Estimates, from a fitted model

Columns: ML-estimated volume per atom [Å³]; ML-estimated thermal conductivity [W/(cm K)]; ML-estimated heat of formation [eV/atom]; ML-estimated Debye temperature [kelvin]; ML-estimated bulk modulus [gigapascals]
intermetallic Y₄ZnPt | 25.8, 0.011, -0.65, 240, 66
BrC₅INa₅P | 21.0, 0.015, -0.43, 240, 24
Ag₂P₂S₁₁Zr₂ | 21.6, 0.013, -0.8, 240, 37
F₂H₆NZr₁₂ | 14.71, 0.10, -1.0, 360, 120
CdPH₈C₆BrO₃ | 11.97, 0.013, -0.44, 250, 14
Li2Ag2GeS4 | 20.3, 0.009, -0.73, 260, 44
Ba2DyReO6 | 14.69, 0.029, -2.9, 400, 150
NiC2Cr4H3O | 8.51, 0.071, -0.39, 540, 150
Ge₂H₆NO₄RbS₂ | 13.68, 0.010, -1.0, 270, 22
zirconium cobalt oxide Zr₃CoO | 16.18, 0.10, -1.4, 350, 160
Cr₁.₉₈Se₂.₇Te₀.₃ | 20.0, 0.021, -0.68, 270, 60
C₄Cl₆FeGe₂O₄ | 22.6, 0.020, -0.9, 190, 11
niobium bromide Nb₃Br₇ (No. 64) | 25.8, 0.017, -1.1, 180, 25
RbS₃Si | 27.0, 0.012, -1.1, 190, 15
CuS₆SnZr₂ (No. 163) | 21.4, 0.014, -1.2, 260, 45
CdH₁₀C₃WCl₂Ge₂ | 13.02, 0.013, -0.21, 210, 15